Surrogate-model predictions

{"compound": "cubic RhSi(111)/benitoite-type BaTiSi3O9(0001) interface", "method": "surrogate r2SCAN+rVV10", "remark": "this method failed a lab check: work of separation", "interfacial work of separation [J/m^2]": 1.68}
{"compound": "cubic LaSn3(111)/scheelite-type HfGeO4(001) interface", "method": "surrogate r2SCAN+rVV10", "remark": "this method failed a lab check: work of separation", "interfacial work of separation [J/m^2]": 0.66}
{"compound": "Pm-3m Cu3Au(111) on P21/c Co2Al9(001)", "method": "surrogate r2SCAN+rVV10", "interfacial work of separation [J/m^2]": 2.9}
{"compound": "Cu3Au(111)–CrB-structured TaB(101) interface", "method": "surrogate r2SCAN+rVV10", "remark": "this method has passed no lab check, and failed one on pairs that react", "interfacial work of separation [J/m^2]": 3.47}
{"compound": "C2/m NbAs2(001) on P-3m1 MgBr2(0001)", "method": "surrogate r2SCAN+rVV10", "remark": "this method failed a lab check: work of separation", "interfacial work of separation [J/m^2]": 0.33}
{"compound": "Cmcm TaB(111) on R-3m Sb(0001)", "method": "surrogate r2SCAN+rVV10", "interfacial work of separation [J/m^2]": 1.62}
{"compound": "cubic Na2Se(111)/cubic InSb(111)A interface", "method": "surrogate r2SCAN+rVV10", "interfacial work of separation [J/m^2]": 0.66}
{"compound": "NaCl-type TbTe(100)/cubic BAs(100) interface", "method": "surrogate r2SCAN+rVV10", "remark": "this method failed a lab check: work of separation", "interfacial work of separation [J/m^2]": 1.28}
{"compound": "B2 TiRe(111)/rhombohedral AgScO2(01-12) interface", "method": "surrogate r2SCAN+rVV10", "remark": "this method failed a lab check: work of separation", "interfacial work of separation [J/m^2]": 2.39}
{"compound": "AlB2-type YbSi2(10-11)/B2 TiTc(100) interface", "method": "surrogate r2SCAN+rVV10", "interfacial work of separation [J/m^2]": 4.04}
{"compound": "cubic HfW2(111)/rhombohedral RbDyO2(0001) interface", "method": "surrogate r2SCAN+rVV10", "remark": "this method failed a lab check: work of separation", "interfacial work of separation [J/m^2]": 0.5}
{"compound": "cubic YPd3(110)/cubic GaAs(100) interface", "method": "surrogate r2SCAN+rVV10", "remark": "this method failed a lab check: work of separation", "interfacial work of separation [J/m^2]": 2.48}
{"compound": "orthorhombic Mo2C(101)/hexagonal BeO(10-10) interface", "method": "surrogate r2SCAN+rVV10", "remark": "this method failed a lab check: work of separation", "interfacial work of separation [J/m^2]": 1.12}
{"compound": "cubic PtAl(111)/hexagonal InGaO3(0001) interface", "method": "surrogate r2SCAN+rVV10", "remark": "this method failed a lab check: work of separation", "interfacial work of separation [J/m^2]": 2.46}
{"compound": "P63/mmc CuS(0001) on Pm-3n Nb3Au(111)", "method": "surrogate r2SCAN+rVV10", "interfacial work of separation [J/m^2]": 4.17}
{"compound": "fluorite-type PrH2(110)/hexagonal ZnO(11-20) interface", "method": "surrogate r2SCAN+rVV10", "remark": "this method failed a lab check: work of separation", "interfacial work of separation [J/m^2]": 1.83}
{"compound": "cubic BaNbO3(100)/cubic RuS2(100) interface", "method": "surrogate r2SCAN+rVV10", "remark": "this method failed a lab check: work of separation", "interfacial work of separation [J/m^2]": 2.06}
{"compound": "monoclinic TiO(20-1)/tetragonal PaAs2(001) interface", "method": "surrogate r2SCAN+rVV10", "interfacial work of separation [J/m^2]": 1.73}
{"compound": "L21 Co2FeAl(110)/1:2 ordered perovskite Ba3MgNb2O9(11-20) interface", "method": "surrogate r2SCAN+rVV10", "remark": "this method failed a lab check: work of separation", "interfacial work of separation [J/m^2]": 1.31}
{"compound": "cubic LiBr(100)/monoclinic Ga2O3(100) interface", "method": "surrogate r2SCAN+rVV10", "interfacial work of separation [J/m^2]": 0.32}
{"compound": "α-W(110)/cubic Mg2Sn(110) interface", "method": "surrogate r2SCAN+rVV10", "remark": "this method failed a lab check: work of separation", "interfacial work of separation [J/m^2]": 2.57}
{"compound": "P42/mnm MoO2(100) on P42/mnm TiO2(110)", "method": "surrogate r2SCAN+rVV10", "remark": "this method failed a lab check: work of separation", "interfacial work of separation [J/m^2]": 1.19}
{"compound": "cubic SrMg(100)/cubic YB6(111) interface", "method": "surrogate r2SCAN+rVV10", "interfacial work of separation [J/m^2]": 1.25}
{"compound": "cubic YZn(111)/SiC(110) [F-43m] interface", "method": "surrogate r2SCAN+rVV10", "remark": "this method failed a lab check: work of separation", "interfacial work of separation [J/m^2]": 2.99}